Estimated by a model fitted to DFT

We ran ML-r2SCAN+rVV10 on tetragonal CuAu (001)/tetragonal ditantalum silicide (112) and found that its work of interfacial separation is 4.05 J/m2.